Values estimated by a neural network (not first-principles results):

ML-r2SCAN gives BaZrGe3O9 (P-6c2) (remark: without LO-TO splitting) a highest optical phonon frequency at Γ of 919 cm⁻¹. ML-r2SCAN predicts that Ba$_{3}$CaBe$_{2}$Si$_{7}$O$_{20}$ (P4$_{1}$22) (remark: without LO-TO splitting) has a highest optical phonon frequency at Γ of 1166 cm⁻¹. ML-r2SCAN gives Pm$_{3}$Tl$_{2}$VSe$_{3}$Cl$_{3}$F$_{4}$ (Pm) (remark: without LO-TO splitting) a highest optical phonon frequency at Γ of 388 cm⁻¹. ML-r2SCAN predicts that Ga$_{2}$V$_{3}$O$_{8}$ (P6$_{3}$mc) (remark: without LO-TO splitting) has a highest optical phonon frequency at Γ of 762 cm⁻¹. ML-r2SCAN gives SrAu2Si2 (I4/mmm) (remark: without LO-TO splitting) a highest optical phonon frequency at Γ of 375 cm⁻¹. ML-r2SCAN predicts that CdPtS$_{3}$ (P2/m) (remark: without LO-TO splitting) has a highest optical phonon frequency at Γ of 359 cm⁻¹. ML-HSE06 gives NaAg$_{2}$Sb$_{3}$O$_{6}$ (I-42d) (remark: without LO-TO splitting) a highest optical phonon frequency at Γ of 738 cm⁻¹. ML-r2SCAN+rVV10 gives CrTe$_{2}$ (P-3m1) (remark: without LO-TO splitting) a highest optical phonon frequency at Γ of 224 cm⁻¹.